Estimates for ideal, clean interfaces

Crystal & Theory & Remark & W_sep [J/m^2] \\
\hline
bcc Mo(111)/β-WP2(111) stack & ML-r²SCAN+rVV10 & - & 4.04 \\
hexagonal YCu5(10-10)/trigonal PtSe2(0001) stack & ML-r²SCAN+rVV10 & - & 1.77 \\
Fd-3m LaMg2(100) on I4/mcm CuAl2(211) & ML-r²SCAN+rVV10 & - & 2.23 \\
Rh(111)/Ta2B(101) & ML-r²SCAN+rVV10 & this method has passed no lab check, and failed one on pairs that react & 5.53 \\
P6/mmm YCu5(0001) on Pm-3m LiTl(111) & ML-r²SCAN+rVV10 & - & 2.33 \\
monoclinic NbTe2(10-1)/rhombohedral Sb2TeSe2(0001) stack & ML-r²SCAN+rVV10 & this method failed a lab check: work of separation & 0.23 \\
R-3m Bi(01-12) on Fm-3m Ir(111) & ML-r²SCAN+rVV10 & - & 2.6 \\
C15 MgCu2(111)/rhombohedral Bi2Te2Se(0001) stack & ML-r²SCAN+rVV10 & this method failed a lab check: work of separation & 1.02 \\
cubic HfN(100)/hexagonal WC(10-10) stack & ML-r²SCAN+rVV10 & - & 3.55 \\
tetragonal Mo3B2(100)/tetragonal NbP(001) stack & ML-r²SCAN+rVV10 & - & 4.38 \\
fcc Al(110)/tetragonal ZrSiS(001) stack & ML-r²SCAN+rVV10 & - & 0.78 \\
monoclinic BaBiO3(010)/TiO2(110) [P42/mnm] stack & ML-r²SCAN+rVV10 & - & 1.09 \\
tetragonal FePt(101)/cubic MgS(100) stack & ML-r²SCAN+rVV10 & this method failed a lab check: work of separation & 0.94 \\
1T'-MoTe2(001)/tetragonal BaO2(110) stack & ML-r²SCAN+rVV10 & this method failed a lab check: work of separation & 0.38 \\
cubic RbCaF3(110)/SiC(110) [F-43m] stack & ML-r²SCAN+rVV10 & - & 1.65 \\
hexagonal Zr5Ge3(10-10)/hexagonal Zr5Si3(10-10) stack & ML-r²SCAN+rVV10 & - & 4.69 \\
orthorhombic SrSn(010)/tetragonal Zr2Ni(101) stack & ML-r²SCAN+rVV10 & - & 1.34 \\
C49 ZrSi2(021)/cubic CuI(110) stack & ML-r²SCAN+rVV10 & this method failed a lab check: work of separation & 0.8 \\
hexagonal Re(10-10)/trigonal Er2O2Se(01-11) stack & ML-r²SCAN+rVV10 & this method failed a lab check: work of separation & 1.51 \\
rock-salt LaBi(100)/tetragonal Hf2Si(211) stack & ML-r²SCAN+rVV10 & - & 1.81 \\
cubic Ta3Al2C(100)/orthorhombic Ag2BaSnS4(001) stack & ML-r²SCAN+rVV10 & this method failed a lab check: work of separation & 2.4 \\
hexagonal NbN(10-11)/tetragonal Ba2ZnN2(101) stack & ML-r²SCAN+rVV10 & this method failed a lab check: work of separation & 2.06 \\
P63/mmc Hf2S(10-12) on I4/mcm TiSb2(101) & ML-r²SCAN+rVV10 & - & 2.71 \\
Fm-3m Ir2P(100) on Cmcm LaRh(010) & ML-r²SCAN+rVV10 & - & 3.83 \\